Estimates for ideal, clean interfaces

We ran ML-r2SCAN+rVV10 on the orthorhombic GeSe (001)/rhombohedral NdAlO3 (01-12) interface and found that its work of separation is 0.96 J/m².

When P-3m1 HfTe2(0001) on P63/mmc Tb(0001) is calculated with ML-r2SCAN+rVV10, the work of separation is 1.78 J/m².

We ran ML-r2SCAN+rVV10 on the orthorhombic HfTe5 (021)/hexagonal TiB2 (0001) interface and found that its work of separation is 3.25 J/m².

When I4/mcm Co2B(101) on P63/mcm Zr5Si3(0001) is calculated with ML-r2SCAN+rVV10, the work of separation is 4.13 J/m².